| Compound | Symmetry | System | Theory | Remark | Result |
|---|---|---|---|---|---|
| Ba$_2$GaNbO$_6$ | Fm-3m, no. 225 | $\mathrm{H_{i}}$ center | ML-r2SCAN with HSE06 band edges | further charges may be stable | transition level above valence band (+1/0) 3.98 eV |
| Ag2Pb3Ga7Cu3Se16 | P21/m | - | ML-r2SCAN | - | estimated band gap 0.99 eV |
| Sr3MoO6 | P1 | interstitial H, in the growth that favours it most | ML-r2SCAN with HSE06 band edges | further charges may be stable | formation energy with Fermi level in mid gap -0.35 eV |
| lithium metaborate (LiBO$_2$) | P4$_1$2$_1$2, no. 92 | - | ML-r2SCAN | - | electronic permittivity by r2SCAN 2.79 |